Tb2Cu2O5 -> ML-estimated shear modulus: 49.9 GPa